(010)-oriented GaFeMg surface (space group Cmcm); ML-r²SCAN+rVV10; work function Φ 3.65 eV
(100)-oriented V2FeTe6Os surface (space group C2/m); ML-r²SCAN+rVV10; work function Φ 4.80 eV
(11-2)-oriented Te3Co7 surface (space group C2/m); ML-r2SCAN; work function Φ 4.32 eV
(001)-oriented PbAl7Cu24 surface (space group Imm2); ML-LDA; work function Φ 4.68 eV
GaRu3 (space group P4/mmm), (101) surface; ML-r2SCAN; work function Φ 4.75 eV
(110)-oriented MoSi surface (space group Pm-3m); ML-r2SCAN; work function Φ 4.60 eV
(102)-oriented Al12AgO18 surface (space group P2/m); ML-r2SCAN; work function Φ 5.23 eV
(101)-oriented ordered AgGa1.5Al0.5 surface (space group C2/m); ML-r2SCAN; work function Φ 4.29 eV